Machine-learning estimates, not calculations

Crystal, Method, Work of separation [J m⁻²]
face-centered cubic gold(111)/hexagonal cobalt(0001) stack, ML-r²SCAN+rVV10, 2.97